# Values estimated by a neural network (not calculations)

Crystal & Space group & Case & Theory & Remark & Result \\
\hline
triclinic Ba$_2$TbSbO$_6$ & No. 1 & (-111) facet, from the bulk band edges & ML-r²SCAN & 4f levels left out & VBM depth below vacuum 5.95 eV \\
melt-quenched amorphous Bi$_{0.63}$Al$_{0.25}$Y$_{0.12}$O$_{1.5}$ & - & - & ML-r2SCAN with HSE06's shift & a learned potential made the glass; this method failed a lab check & estimated band gap energy by the Tauc method 3.32 eV \\
bismuth selenide monolayer/thallium (0001) & - & - & ML-r2SCAN+rVV10 with HSE06 band edges & this method failed a lab check & Schottky barrier Φ$_n$ -0.89 eV \\
orthorhombic Ca$_4$Zr$_5$Sn$_8$Pt$_5$ intermetallic & No. 72 & - & ML-r²SCAN & - & plasma energy 1.87 eV \\
LaNiSb2 & I4/mmm & - & ML-r²SCAN & - & estimated E$_{gap}$ 0.00 eV \\
hexagonal Ti$_3$Al$_{10}$ intermetallic & No. 194 & Al–Ti exchange defect, charge: 0 & ML-r²SCAN & - & antisite pair formation energy (nearby sites) 1.54 eV \\
monoclinic CaCu$_3$(P$_2$O$_7$)$_2$ & No. 14 & - & ML-HSE06 & - & estimated E$_{gap}$ 4.03 eV \\
orthorhombic Sc$_2$Te$_2$O$_7$ & No. 74 & - & ML-r2SCANh & - & ε$_s$ 31.3 \\
rhombohedral ordered SnTe$_{0.5}$Se$_{0.5}$ & No. 166 & (11-26) facet & ML-r2SCAN+rVV10 & - & E$_{surf}$ 0.35 J m-2 \\
In$_{0.375}$Ga$_{0.625}$As$_{0.75}$P$_{0.25}$/Hg$_{0.3125}$Zn$_{0.6875}$S$_{0.5}$Se$_{0.5}$, coherently strained to (001)-oriented GaAs & - & - & ML-HSE06 + SOC & this method failed a lab check & VBO (In$_{0.375}$Ga$_{0.625}$As$_{0.75}$P$_{0.25}$ − Hg$_{0.3125}$Zn$_{0.6875}$S$_{0.5}$Se$_{0.5}$) 0.80 eV \\
La3CuS5 & P3 & (11-20) surface & ML-r²SCAN & - & VBM depth below vacuum 4.59 eV \\
TaB2 on O-terminated diamond(110) & - & - & ML-r²SCAN & - & interface energy per unit area -2.10 J m-2 \\
Ga$_4$GeO$_8$ (001) on a tin selenide (010) [Cmcm] substrate & - & - & ML-r2SCAN+rVV10 with HSE06 band edges & - & VBO (Ga$_4$GeO$_8$ − SnSe) -3.97 eV \\
PdCu on diamond(001) & - & - & ML-r²SCAN & - & interface energy per unit area 4.18 J m-2 \\
rhombohedral CrGeOSe & No. 160 & - & ML-r2SCAN+rVV10 & - & modulus of rigidity 18.2 GPa \\
Mg2ZrO4 & Fd-3m & - & ML-r²SCAN & - & electron effective mass 0.98 m_e \\